Machine-learning estimates, not calculations

Task: estimate the ML-estimated r2SCAN+rVV10 result for cubic LiZn(110) with a tetragonal MoSi₂(101) overlayer.
Answer: work of separation per unit area 2.48 J/m²

Task: estimate the ML-estimated r2SCAN+rVV10 result for antifluorite Na₂O(111) with a Cu3Au-type PaIr₃(100) overlayer (remark: this method failed a lab check: work of separation).
Answer: work of separation per unit area 1.18 J/m²

Task: estimate the ML-estimated r2SCAN+rVV10 result for P63mc MoN(10-10) on P4/nmm ZrSiSe(001).
Answer: work of separation per unit area 0.66 J/m²

Task: estimate the ML-estimated r2SCAN+rVV10 result for tetragonal CuAlSe₂(110) with a cubic TaN(100) overlayer (remark: this method failed a lab check: work of separation).
Answer: work of separation per unit area 1.06 J/m²